Predictions of a model fitted to DFT for materials that may not exist

BaY10MgSi2Pd4 (I4/mcm) / ML-r2SCAN / free-carrier plasma energy without interband screening 1.65 eV
Ca2Sc9Cu2Ir5 (Fmmm, No. 69) / ML-r2SCAN / free-carrier plasma energy without interband screening 2.65 eV
Ca2Mn2In (C2/c, No. 15) / ML-r2SCAN / free-carrier plasma energy without interband screening 2.02 eV
SrIr2Mg3 (Cmcm, No. 63) / ML-r2SCAN / free-carrier plasma energy without interband screening 3.00 eV
AgGaSn (F-43m, No. 216) / ML-r2SCAN / free-carrier plasma energy without interband screening 7.92 eV
LiPtGe (R3m, No. 160) / ML-r2SCAN+rVV10 / free-carrier plasma energy without interband screening 6.39 eV
Sr2ZrPt4Ti3 (P-4m2, No. 115) / ML-r2SCAN / free-carrier plasma energy without interband screening 2.74 eV
Cd7Sn8HgAsP7 (Cmc21, No. 36) / ML-r2SCAN+rVV10 / free-carrier plasma energy without interband screening 1.37 eV
Sr2Pt3Bi4 (Fmmm) / ML-r2SCAN+rVV10 / free-carrier plasma energy without interband screening 2.96 eV
BaCu2Bi2 (I4/mmm, No. 139) / ML-r2SCAN+rVV10 / free-carrier plasma energy without interband screening 4.57 eV
La2AuIn8 (P4/mmm, No. 123) / ML-r2SCAN / free-carrier plasma energy without interband screening 4.56 eV
Ru5Ga6 (Immm, No. 71) / ML-r2SCAN / free-carrier plasma energy without interband screening 4.35 eV
MgHfCuRh (F-43m) / ML-r2SCAN / free-carrier plasma energy without interband screening 5.44 eV
MgRh2Ga5 (Immm, No. 71) / ML-r2SCAN / free-carrier plasma energy without interband screening 4.76 eV
Ta6FeCu4Sn4 (R3, No. 146) / ML-r2SCAN / free-carrier plasma energy without interband screening 1.98 eV
Ba3Ca3Mg9FeAu4 (P4/mmm, No. 123) / ML-r2SCAN / free-carrier plasma energy without interband screening 2.94 eV
Mn22Cr3Ga3Te2N8 (P-3m1) / ML-r2SCAN / free-carrier plasma energy without interband screening 1.95 eV
SrRu2O8 (R-3, No. 148) / ML-r2SCAN / free-carrier plasma energy without interband screening 0.93 eV
LaPt5Ga2 (Immm, No. 71) / ML-r2SCAN / free-carrier plasma energy without interband screening 4.22 eV
Ca2AgZn2 (C2/m) / ML-r2SCAN / free-carrier plasma energy without interband screening 4.04 eV
Ta2MoSeS5 (Cm, No. 8) / ML-r2SCAN+rVV10 / free-carrier plasma energy without interband screening 2.28 eV
Ca4Rh3In (P4/mmm) / ML-r2SCAN / free-carrier plasma energy without interband screening 4.51 eV
HfNb2B6 (P6/mmm, No. 191) / ML-r2SCAN / free-carrier plasma energy without interband screening 7.35 eV
Ti2AuAl (I-4m2, No. 119) / ML-r2SCAN / free-carrier plasma energy without interband screening 3.43 eV